A fitted model's guesses for materials that may not exist (not simulated directly)

Q: What does ML-r2SCAN+rVV10 give for R-3 MgTiO3(10-14) on C2 BaTi2O5(10-1)?
A: The interface dipole barrier is 0.27 eV.

Task: estimate the ML-r2SCAN+rVV10 result for silver pertechnetate (112) on top of strontium oxide (100).
Answer: interface dipole barrier 1.87 eV

Q: What does ML-r2SCAN+rVV10 give for Ba2HfS4(001) on top of magnesium antimonide (10-11)?
A: The interface dipole barrier is -0.91 eV.

Q: What does ML-r2SCAN+rVV10 give for cadmium fluoride (110) on top of molybdenum diselenide (0001)?
A: The interface dipole barrier is 0.47 eV.

Q: What does ML-r2SCAN+rVV10 give for I41/amd Sn(110) on Pa-3 MgTe2(100)?
A: The interface dipole barrier is -0.23 eV.

Task: estimate the ML-r2SCAN+rVV10 result for potassium bromide (100) on top of yttrium oxyorthogermanate (20-1).
Answer: interface dipole barrier -0.84 eV

Task: estimate the ML-r2SCAN+rVV10 result for P63/mmc BN(0001) on Pnma Sr2Ge(001).
Answer: interface dipole barrier -0.44 eV

Task: estimate the ML-r2SCAN+rVV10 result for nickel arsenide (10-10) on top of gallium arsenide (110).
Answer: interface dipole barrier 0.38 eV

Q: What does ML-r2SCAN+rVV10 give for I-42d CuAlS2(110) on Cmcm NaAlF4(010)?
A: The interface dipole barrier is 1.20 eV.

Q: What does ML-r2SCAN+rVV10 give for Si3Ge(110) [diamond structure (100)] on top of zinc gallate (111)?
A: The interface dipole barrier is 2.30 eV.

Task: estimate the ML-r2SCAN+rVV10 result for lithium chloride (100) on top of zinc oxide (11-20).
Answer: interface dipole barrier -0.26 eV

Q: What does ML-r2SCAN+rVV10 give for Fm-3m Pt(111) on P3221 SiO2(01-11), fit 3?
A: The interface dipole barrier is -1.20 eV.

Task: estimate the ML-r2SCAN+rVV10 result for Fdd2 PdF4(100) on I41/amd YPO4(100).
Answer: interface dipole barrier 2.02 eV

Q: What does ML-r2SCAN+rVV10 give for P63/mmc PtSb(10-11) on C2/c Nb2O5(100)?
A: The interface dipole barrier is -0.20 eV.

Task: estimate the ML-r2SCAN+rVV10 result for lithium sulfide (111) on top of ilmenite-type calcium stannate (0001).
Answer: interface dipole barrier 1.70 eV

Q: What does ML-r2SCAN+rVV10 give for copper cadmium germanium selenide (103) on top of phosphorus(010)?
A: The interface dipole barrier is 0.37 eV.